Approximate values from a learned model for known or invented materials (not calculations).

Crystal & Theory & Remark & Effective work function [eV] \\
\hline
Ru₃Mg in contact with a-HfSiO₄ & ML-r2SCAN & a learned potential made the glass; this method failed a lab check & 3.88 \\
crystalline W3Mo on amorphous HfSiO4 with 7 O/nm² between them & ML-r2SCAN & a learned potential made the glass; this method failed a lab check & 4.67 \\
crystalline TaYN2 on amorphous ZrO2 with 7 O/nm² between them & ML-r2SCAN & a learned potential made the glass; this method failed a lab check & 3.77 \\
Bi3Ir on amorphous ZrO2 & ML-r2SCAN & a learned potential made the glass; this method failed a lab check & 4.30 \\
Sb3Pd on amorphous Al2O3 with 7 O/nm² between them & ML-r2SCAN & a learned potential made the glass; this method failed a lab check & 5.55 \\
Pb₃Tc in contact with a-HfO₂ & ML-r2SCAN & a learned potential made the glass; this method failed a lab check & 4.11 \\
crystalline V3ZrN4 on amorphous SiO2 & ML-r2SCAN & a learned potential made the glass; this method failed a lab check & 3.57 \\
crystalline BeCd in contact with a-HfSiO₄ & ML-r2SCAN & a learned potential made the glass; this method failed a lab check & 4.00 \\
crystalline Ni3Ru on amorphous ZrO2 & ML-r2SCAN & a learned potential made the glass; this method failed a lab check & 4.55 \\
crystalline HfMoC₂ in contact with a-SiO₂ & ML-r2SCAN & a learned potential made the glass; this method failed a lab check & 3.94 \\
W3Ni on amorphous ZrO2 with 7 O/nm² between them & ML-r2SCAN & a learned potential made the glass; this method failed a lab check & 4.43 \\
Ag₃Sr in contact with a-SiO₂ & ML-r2SCAN & a learned potential made the glass; this method failed a lab check & 3.03 \\
crystalline AlW on amorphous HfSiO4 & ML-r2SCAN & a learned potential made the glass; this method failed a lab check & 4.07 \\
Mo3Sn on amorphous Al2O3 & ML-r2SCAN & a learned potential made the glass; this method failed a lab check & 4.22 \\
Ir₃Ru in contact with a-HfO₂, interfacial oxygen 7 nm⁻² & ML-r2SCAN & a learned potential made the glass; this method failed a lab check & 5.87 \\
Al₃Y in contact with a-Al₂O₃ & ML-r2SCAN & a learned potential made the glass; this method failed a lab check & 3.62 \\